These calculated values have been blurred a little, so none is exact

When Al on Hf's site next to In on Hf's site in monoclinic HfO2 is calculated with approximate HSE06, the pair binding energy at total charge -2 is 0.44 eV.
We ran approximate HSE06 on the N_O-H_i complex in cubic Sc2O3 and found that its (+3/0) level measured from the valence band maximum is 1.21 eV.
We ran approximate HSE06 on one Ca atom in place of a host Ga atom and substitutional Si on the Ga site on neighbouring sites in β-Ga2O3 and found that its transition level for +1/0 relative to the VBM is 0.03 eV.
When O at an interstitial site with the P_Ge substitutional defect as its nearest neighbour in zinc-blende SiGe (an ordered alloy) is calculated with approximate HSE06, the energy released by the reaction P_Ge(+1) + O_i(0) → P_Ge–O_i(+1) is 0.25 eV.
When the Pd interstitial [0] in ZrO2 (monoclinic) is calculated with approximate r2SCAN, the migration enthalpy (within the (1 0 0) plane) is 2.22 eV.
When the interstitial He atom in ZrN (rock-salt) is calculated with approximate r2SCAN, the diffusion barrier (in all three dimensions) is 0.76 eV.
When interstitial H in theta-Al2O3 is calculated with approximate HSE06, the (+1/-1) level measured from the valence band maximum is 4.02 eV.
When Mg on the Ga site paired with a Be atom at an interstitial site in wurtzite GaN in P63mc is calculated with approximate HSE06, the binding energy (Fermi level at the conduction band's bottom) is 1.15 eV.
We ran approximate r2SCAN on interstitial tin diffusion in Y3Al5O12 in Ia-3d (garnet, charge +2) and found that its migration energy (in all three dimensions) is 0.65 eV.
When a phosphorus vacancy beside a nitrogen atom occupying a phosphorus site in zinc-blende InP in F-43m is calculated with approximate HSE06, the binding energy (positive if they attract) (between neutral defects) is 0.58 eV.
When the F_O-V_O pair in rutile SnO2 is calculated with approximate HSE06, the transition level below conduction band (+3/+1) is 1.22 eV.
When the nitrogen vacancy in β-Si3N4 is calculated with approximate HSE06, the distance of the +1/0 level below the conduction band is 3.35 eV.
When the nearest-neighbour configuration of F at an interstitial site and Pt on the Si sublattice in diamond cubic Si in Fd-3m is calculated with approximate HSE06, the complex binding energy for total charge +1 is 0.45 eV.
When Ge on La's site next to N on O's site in hexagonal La2O3 is calculated with approximate HSE06, the transition level above valence band (+3/+2) is 2.31 eV.
We ran approximate r2SCAN on interstitial Hf diffusion in WS2 in P63/mmc (bulk 2H, charge 0) (remark: In r2SCAN a form with the displaced host atom further from the guest, or the host further rearranged, lies up to 0.2 eV below the lowest compact form; If the spin changes on the way, to 2 unpaired electrons, the barrier in r2SCAN could be as low as 0.64 eV; If the spin changes on the way, to 2 unpaired electrons, the barrier in HSE06 could be as low as 0.69 eV) and found that its diffusion barrier (within the (0 0 1) plane) is 0.84 eV.
When a complex of Zr on the Si sublattice and a vacant O site at nearest-neighbour separation in α-quartz SiO2 is calculated with approximate HSE06 (remark: Zr_Si–v_O(+2) may not be converged), the +2/0 ionization level above the VBM is 2.89 eV.